- Sn(HVO₄)₂·H₂O (space group P2₁/c): ML-DFT-HSE06 predicted band-gap energy 4.64 eV
- Ho6Mn4Ag10Os5 (space group P-1): ML-DFT-HSE06 (remark: 4f levels left out) predicted band-gap energy 0.00 eV